We used a machine-learned model to estimate what the named method would give for every value below; these are not calculations or measurements. Some random noise has been added.

The entry for Se at a site normally held by O in the first coordination shell of the Pt_Zr substitutional defect in monoclinic ZrO2 records the surrogate HSE06 association energy (energy released on pairing, with all species neutral) as 1.9 eV.
Property: pair binding energy; system: monolayer WS2 containing Bi occupying one W site and an adsorbed Cr atom as nearest neighbours (remark: all defects neutral); surrogate HSE06 value: 5.2 eV.
Applied to monolayer WSe2 containing one Bi atom in place of a host W atom and a single Pd adatom as nearest neighbours, surrogate HSE06 gives the pair binding energy (neutral charge states, negative if unbound) as about 2.3 eV.
If you need the pairwise binding energy for the 1NN complex of interstitial Fe with the Ag_Si substitutional defect in silicon (remark: all defects neutral), surrogate HSE06 gives 1.7 eV.
The surrogate HSE06 functional places the defect-defect binding energy for F substituting for Ge and the Mg-on-Ge substitution on neighbouring sites in Ge (remark: all defects neutral) at 2.9 eV.
Turning to an empty O lattice site immediately neighbouring one Cr atom in place of a host Ti atom in anatase TiO2, the surrogate HSE06 defect-pair binding energy (all species neutral, positive for attraction) amounts to about 2.64 eV.
For reference, the surrogate HSE06 binding energy for Sc at an interstitial site next to S at an interstitial site in bixbyite In2O3 (remark: all defects neutral) is 2.6 eV.
The surrogate HSE06 functional places the defect binding energy (pair and separate parts all uncharged, positive means bound) for Ca on the Ge sublattice directly beside Co on a host lattice site in germanium at about 1.5 eV.
The surrogate HSE06 prediction for the pairing energy (isolated neutral defects minus neutral pair, positive if bound) of a defect pair in Si with one Hf atom in place of a host Si atom next to a single Bi atom replacing Si is about 1.10 eV.
For a film of Pd(001) on β-silicon nitride-type Si3N4(0001) with 5.3e14 atoms/cm² of S at the interface (remark: not checked against measurements), the relaxed film-substrate work of separation expected from surrogate r2SCAN is about 0.3 J/m2.
Going by surrogate r2SCAN+rVV10, the relaxed separation energy per unit area for a layer of Ag(001) on a substrate of Al2O3(0001) (corundum structure) with 3/4 ML of O sandwiched between them (remark: this method failed a lab check: a work of adhesion's change between two substrates) should be about 1.9 J/m2.
The surrogate HSE06 functional places the association energy (energy released on pairing, with all species neutral) for a defect pair in zinc-blende GaP with substitutional O on the P site next to O at an interstitial site at 1.5 eV.
For an extra Au atom between lattice sites immediately neighbouring interstitial Cu in rutile SnO2 (remark: all defects neutral), the pairwise binding energy at the surrogate HSE06 level of theory is 1.2 eV.
Within the surrogate HSE06 approximation, the defect-pair binding energy (all species neutral, positive for attraction) for the 1NN complex of C on the Te sublattice with an extra Zr atom between lattice sites in CdTe (F-43m) takes the value 3.8 eV.
Question: For a dopant-vacancy complex of composition MgV in silicon after capturing an extra Co atom between lattice sites, what is the interstitial detachment energy (cost of moving the added interstitial far from the cluster, all species neutral) in surrogate HSE06? Answer: about 2.43 eV.
At the surrogate HSE06 level, the neutral binding energy (referenced to the two isolated neutral defects, positive if pairing is favoured) for monolayer MoS2 containing an added O atom on top of the layer and the Si_Mo substitutional defect as nearest neighbours is 0.9 eV.
